Surrogate-model predictions

ML-estimated r2SCAN predicts that Lu hopping between interstitial positions in θ-Al<sub>2</sub>O<sub>3</sub> (1+ charge state) has a migration barrier of 1.08 eV.

ML-HSE06 predicts that the Li-Mo pair (Li<sub>Ga</sub>–Mo<sub>Ga</sub>) in β-Ga<sub>2</sub>O<sub>3</sub> (remark: shallow levels aren't counted) has a (0/−1) level relative to the valence band maximum of 2.91 eV.

surrogate HSE06 gives the As-Ta pair (As<sub>Te</sub>–Ta<sub>Zn</sub>) in ZnTe a binding energy E<sub>b</sub> (Fermi energy at the conduction band edge, positive = bound) of -0.05 eV.

ML-predicted r2SCAN gives vacancy-mediated Ba diffusion on the In sublattice in InP (4- charge state) a migration barrier of 2.2 eV.

surrogate HSE06 predicts that the F-W pair (F<sub>N</sub>–W<sub>B</sub>) in h-BN (#194) has a binding energy E<sub>b</sub> (neutral pair from neutral constituents, positive = bound) of 3.38 eV.

surrogate HSE06 predicts that the P-Y pair (P<sub>Si</sub>–Y<sub>Si</sub>) in α-quartz SiO<sub>2</sub> has a binding energy E<sub>b</sub> (P<sub>Si</sub>[+1] + Y<sub>Si</sub>[−1] ⇌ (P<sub>Si</sub>–Y<sub>Si</sub>)[0], positive = bound) of 1.63 eV.

estimated r2SCAN predicts that Mg hopping between interstitial positions in ordered zinc-blende Si<sub>0.5</sub>Ge<sub>0.5</sub> (neutral charge state) has a migration barrier of 1.4 eV.

ML-estimated HSE06 predicts that the Ag-P pair (Ag<sub>Si</sub>–P<sub>Si</sub>) in β-Si<sub>3</sub>N<sub>4</sub> has a binding energy E<sub>b</sub> (Fermi energy at mid-gap, positive = bound) of 2.04 eV.

estimated HSE06 predicts that the F-Mn pair (F<sub>O</sub>–Mn<sub>i</sub>) in monoclinic ZrO<sub>2</sub> (remark: shallow levels aren't counted) has a (+4/+3) level relative to the valence band maximum of 1.75 eV.

ML-estimated HSE06 predicts that Ga on W's site next to Ge on W's site in 2H-WSe2 (P63/mmc) has a binding energy E<sub>b</sub> (Ga<sub>W</sub>[−1] + Ge<sub>W</sub>[−1] ⇌ (Ga<sub>W</sub>–Ge<sub>W</sub>)[−2], positive = bound) of -0.14 eV.

ML-r2SCAN gives Si hopping between interstitial positions in tetragonal SrTiO<sub>3</sub> (2+ charge state) a migration barrier of 1.23 eV.

ML-predicted HSE06 predicts that the B-C pair (B<sub>Si</sub>–C<sub>Hf</sub>) in hafnon (HfSiO<sub>4</sub>) has a binding energy E<sub>b</sub> (B<sub>Si</sub>[0] + C<sub>Hf</sub>[0] ⇌ (B<sub>Si</sub>–C<sub>Hf</sub>)[0], positive = bound) of 1.07 eV.

ML-predicted HSE06 gives Sn hopping between interstitial positions in bulk 2H-WS<sub>2</sub> (neutral charge state) a migration barrier of 1.09 eV.

estimated HSE06 predicts that F on O's site next to La on Mg's site in MgO (Fm-3m) has a binding energy E<sub>b</sub> (Fermi energy at mid-gap, positive = bound) of -0.48 eV.

surrogate HSE06 gives vacancy-mediated Li diffusion on the Sc sublattice in bixbyite Sc<sub>2</sub>O<sub>3</sub> (5- charge state) a migration barrier of 1.8 eV.

ML-estimated HSE06 gives F on C's site next to Mg on C's site in 4H-SiC (P63mc) a binding energy E<sub>b</sub> (neutral pair from neutral constituents, positive = bound) of 3.95 eV.